Machine-learning estimates, not calculations

surrogate HSE predicts that the Cr_{i}-N_{i} complex in 4H-CSi has a binding energy of the complex (energy cost of separating the pair) for Cr_{i}[+] + N_{i}[0] ⇌ (Cr_{i}-N_{i})[+] of 2.16 eV. estimated HSE gives the Te_{O}-Va_{Si} complex in α-quartz O2Si a binding energy of the complex (energy cost of separating the pair) for Te_{O}[2+] + Va_{Si}[0] ⇌ (Te_{O}-Va_{Si})[2+] of 10.4 eV. estimated r²SCAN predicts that vacancy-mediated P diffusion on the Ta sublattice in cubic Ta (space group Im-3m) (bcc) has a migration barrier of 1.07 eV. ML-HSE gives the Ga_{O}-Co_{i} complex in corundum (Al2O3) a binding energy of the complex (energy cost of separating the pair) for Ga_{O}[-] + Co_{i}[+] ⇌ (Ga_{O}-Co_{i})[0] of 1.66 eV. ML-HSE gives the Va_{O}-Va_{Zr} complex in monoclinic O2Zr (space group P21/c) a binding energy of the complex (energy cost of separating the pair) for Va_{O}[2+] + Va_{Zr}[2-] ⇌ (Va_{O}-Va_{Zr})[0] of 2.3 eV. ML-HSE predicts that Sb on Si's site next to interstitial vanadium (V, which isn't a vacancy) in Si2N2O (space group Cmc21) has a binding energy of the complex (energy cost of separating the pair) for Sb_{Si}[-] + vanadium_{i}[0] ⇌ (Sb_{Si}-vanadium_{i})[-] of 1.77 eV. surrogate HSE gives W migration by the interstitial mechanism in YF3 (space group Pnma) (orthorhombic, charge +1) a migration barrier of 1.63 eV. ML-estimated HSE predicts that W on Hf's site next to interstitial C in HfO2 (space group Pca21) (remark: shallow levels aren't counted) has a charge-state transition level (2-/-) referenced to the VBM of 4.18 eV. surrogate HSE predicts that interstitial Cr (Cr_{i}) diffusion in monoclinic Ga2O3 (space group C2/m) (β-phase, q=0) has a migration barrier of 0.35 eV. surrogate r²SCAN gives He migration by the interstitial mechanism in ZnTe (space group F-43m) (zinc-blende, charge 0) a migration barrier of 0.62 eV. estimated HSE gives the Ga_{As}-Li_{Ga} complex in zincblende AsGa a binding energy of the complex (energy cost of separating the pair) for Ga_{As}[+] + Li_{Ga}[0] ⇌ (Ga_{As}-Li_{Ga})[+] of 1.63 eV. ML-predicted HSE gives the Ni_{Al}-Li_{i} complex in wurtzite AlN (remark: shallow levels aren't counted) a charge-state transition level (2-/-) referenced to the VBM of 5.59 eV. ML-estimated HSE predicts that the N_{Si}-Mn_{i} complex in diamond cubic Si (space group Fd-3m) has a binding energy of the complex (energy cost of separating the pair) for N_{Si}[-] + Mn_{i}[+] ⇌ (N_{Si}-Mn_{i})[0] of 2.25 eV. ML-estimated r²SCAN predicts that interstitial Fe (Fe_{i}) diffusion in hexagonal N4Si3 (space group P63/m) (β-phase, q=+3) has a migration barrier of 0.36 eV. surrogate HSE predicts that the Ag_{Ge}-As_{Ge} complex in rutile GeO2 (space group P42/mnm) has a binding energy of the complex (energy cost of separating the pair) for Ag_{Ge}[0] + As_{Ge}[+] ⇌ (Ag_{Ge}-As_{Ge})[+] of 0.43 eV. estimated HSE predicts that O on N's site next to Sr on Ga's site in wurtzite GaN (space group P63mc) has a binding energy of the complex (energy cost of separating the pair) for E_F at the CBM of 1.26 eV.